Approximate values from a learned model for real and hypothetical materials (not calculations)

With ML-r²SCAN, we obtain for the (11-20) surface plane of Tl5PbSi3 (space group R3m, #160) a γ_surf of 0.3 J m⁻².
With ML-r²SCAN, we obtain for the (001) surface of AgAlPtS4 (space group P4122) a γ_surf of 0.7 J m⁻².
Calculations on the (112) surface plane of Ti2MoS3 (space group Immm, #71) with ML-r²SCAN yield a γ_surf of 0.7 J m⁻².
With ML-r2SCAN+rVV10, we obtain for the (021) surface plane of SrZnF4 (space group Cmc21, #36) a γ_surf of 0.7 J m⁻².
Calculations on the (110) surface plane of Ba4As2S (space group I-42d, #122) with ML-r2SCAN+rVV10 yield a γ_surf of 0.7 J m⁻².
Calculations on the (211) surface plane of TiBe7Fe2Si2 (space group P4/mmm, #123) with ML-r2SCAN+rVV10 yield a γ_surf of 2.3 J m⁻².
Calculations on the (110) surface of Rb2Mg3Te4 (space group Ibam) with ML-r²SCAN yield a γ_surf of 0.3 J m⁻².
Calculations on the (31-1) surface plane of Ti2Fe (space group C2/m, #12) with ML-r²SCAN yield a γ_surf of 2.1 J m⁻².